Right, the ML-estimated electrical resistivity of EuFe₁.₈₉Co₀.₁₁As₂ is 340 μΩ·cm.